Estimates, from a fitted model

For each compound: ML-estimated static dielectric constant; ML-estimated coefficient of linear thermal expansion [10⁻⁶/K]; ML-estimated bulk modulus B [GPa]
Ag2AlIO3 | 9.4 13 71
NaMgIn3As4 | 18.0 15 43.4
GeCo0.08C0.92 | 11.6 5.8 130
SrWReO5 | 25.5 10 108
K2CaSi3O8 | 6.9 13 60
Sr1.9Ca0.1TiO4 | 46.7 12 135
K3InCl6O18 | 6.1 45 16.5
PrErO3 [P-3m1] | 23.7 9 153
InO6SbBa2 | 17.6 10 161
Be0.6Mg0.4O [Fm-3m] | 9.4 9 189
LaSm2NbTe4O15 | 20.1 12 74
La2FePS7 | 13.6 12 53
NbTiGdO6 [P4_2/mnm] | 38.6 6.3 160
CeSn2O6 | 17.3 5.7 161
Na6YZn6FeO12 | 10.5 11 90
Ti3(YO3)4 | 48.2 11 182
CaZn0.644Co0.276Al0.16Si1.92O6 | 8.4 9 123
AgTmSWO8 | 11.4 10 86
K2SrC1.8B0.2S6 | 7.7 27 17.3
Y0.1Al0.9N | 11.7 4.9 185
Sr4Si3O10 | 8.6 11 93
lanthanum dysprosium oxide | 27.6 9 145
Ba2Ca3Ta4O15 | 35.9 10 119
EuBrCl | 8.9 23 38.4
SrEuGaO4 [I4/mmm] | 17.0 9 130
Sr2MgPt2O7 | 11.7 11 135
Ca2ZnWO6 | 22.8 11 146
BaSrTc2O6 | 32.4 10 153
Sr2Te3 | 14.0 17 32.4
Ba4TaRhO8 | 18.4 12 108
BaSr4Nb4O15 | 53 12 121
Gd0.99Sm0.01ScO3 | 26.2 9 176